Learned estimates of DFT results for known or invented materials (not simulated directly).

- Cs3Zr3Al3Si2O16 (Pna2_1), (100) slab: ML-DFT-r2SCAN E_vac − E_VBM 5.27 eV
- non-crystalline Sb33Se29Ge19S19: ML-r²SCAN+D3 (remark: a learned potential made the glass) estimated E_g excluding tail states 1.35 eV
- CaSnTeO6 (P312): ML-DFT-HSE06 enthalpy of formation -1.78 eV atom⁻¹
- CsAlZn2Ga4Te4S6 (P1), temperature: 300: ML-r²SCAN+rVV10 lattice contribution to the thermal conductivity at 300 K (directional average, single isotope per element, r2SCAN + BTE) 1.76 W/(m K)